Estimated by a model fitted to DFT

compound & space group & case & theory & migration barrier [eV] \\
\hline
Ge & Fd$\bar{3}$m & interstitial Hf diffusion, diamond-cubic, q = 0 & ML-r2SCAN meta-GGA & 1.77 \\
GaP & F$\bar{4}$3m & migration of the Te$_\text{P}$–V$_\text{P}$ pair, zinc-blende, q = -2 & estimated r2SCAN meta-GGA & 3.34 \\
Al$_2$O$_3$ & R$\bar{3}$c & migration of the Cd$_\text{Al}$–V$_\text{Al}$ pair, corundum, q = -4 & surrogate r2SCAN meta-GGA & 2.47 \\
La2O3 & P-3m1 & Re migration by the interstitial mechanism, hexagonal, charge +2 & ML-estimated r2SCAN meta-GGA & 1.68 \\
GaInAs$_2$ & P$\bar{4}$m2 & interstitial H diffusion, ordered zinc-blende, q = -1 & estimated HSE06 hybrid DFT & 0.75 \\
SiC & P6$_3$mc & migration of the S$_\text{C}$–V$_\text{C}$ pair, 4H, q = -1 & estimated r2SCAN meta-GGA & 3.62 \\
AlAs & F$\bar{4}$3m & interstitial O diffusion, zinc-blende, q = 0 & ML-r2SCAN meta-GGA & 2.1 \\
HfO2 & Pca21 & C migration by the vacancy mechanism, polar orthorhombic, on Hf's site, paired with a vacancy of Hf, charge -4 & ML-predicted r2SCAN meta-GGA & 3.02 \\
Ga$_2$O$_3$ & C2/m & interstitial Si diffusion, β-phase, q = +2 & surrogate r2SCAN meta-GGA & 0.97 \\
WSe$_2$ & P6$_3$/mmc & interstitial Fe diffusion, bulk 2H, q = +1 & ML-predicted r2SCAN meta-GGA & 0.84 \\
ZnO & P6$_3$mc & interstitial Mo diffusion, wurtzite, q = +3 & estimated r2SCAN meta-GGA & 1.21 \\
SiO$_2$ & P3$_2$21 & interstitial C diffusion, α-quartz, q = -2 & ML-estimated r2SCAN meta-GGA & 2.06 \\
ZrN & Fm$\bar{3}$m & migration of the Ba$_\text{N}$–V$_\text{N}$ pair, rock-salt & estimated r2SCAN meta-GGA & 3.68 \\
SrTiO3 & I4/mcm & P migration by the interstitial mechanism, tetragonal, charge -1 & ML-predicted r2SCAN meta-GGA & 1.22 \\
TiN & Fm$\bar{3}$m & interstitial He diffusion, rock-salt & ML-predicted r2SCAN meta-GGA & 0.7 \\
CdTe & F$\bar{4}$3m & migration of the Se$_\text{Te}$–V$_\text{Te}$ pair, zinc-blende, q = +2 & ML-predicted HSE06 hybrid DFT & 1.23 \\
GaSb & F-43m & Ru migration by the interstitial mechanism, zinc-blende, charge 0 & ML-r2SCAN meta-GGA & 0.7 \\
HfSiO$_4$ & I4$_1$/amd & interstitial Nb diffusion, zircon-type, q = +3 & surrogate r2SCAN meta-GGA & 0.63 \\
CaF2 & Fm-3m & Ge migration by the vacancy mechanism, fluorite-type, on Ca's site, paired with a vacancy of Ca, charge 0 & ML-r2SCAN meta-GGA & 1.94 \\
ZnS & F$\bar{4}$3m & interstitial Ga diffusion, zinc-blende, q = +3 & ML-estimated HSE06 hybrid DFT & 1.42 \\
WS$_2$ & P6$_3$/mmc & interstitial In diffusion, bulk 2H, q = +1 & surrogate HSE06 hybrid DFT & 1.36 \\
C & Fd$\bar{3}$m & interstitial Ga diffusion, diamond-cubic, q = +3 & ML-predicted r2SCAN meta-GGA & 2.36 \\
MgO & Fm-3m & Re migration by the vacancy mechanism, rock-salt, on Mg's site, paired with a vacancy of Mg, charge -1 & ML-estimated HSE06 hybrid DFT & 3.03 \\
ZnTe & F$\bar{4}$3m & interstitial Fe diffusion, zinc-blende, q = +3 & ML-predicted HSE06 hybrid DFT & 0.82 \\